ML-r2SCAN+rVV10 with HSE06 band edges predicts that P3121 BeF2(10-10) on P-4m2 AlInP2(100) [zincblende (110)] has a valence band discontinuity ΔE_v (positive if higher in BeF2) of -6.09 eV.
ML-r2SCAN+rVV10 with HSE06 band edges gives SnTe(110) covered by La2Hf2O7(110) a valence band discontinuity ΔE_v (positive if higher in La2Hf2O7) of -3.38 eV.
ML-r2SCAN+rVV10 with HSE06 band edges predicts that CaS(100) covered by SiO2(100) [P41212], coincidence cell 2 has a valence band discontinuity ΔE_v (positive if higher in SiO2) of -2.38 eV.
ML-r2SCAN+rVV10 with HSE06 band edges predicts that Cs2SnCl6(110) covered by CdTe(110) has a valence band discontinuity ΔE_v (positive if higher in CdTe) of 2.99 eV.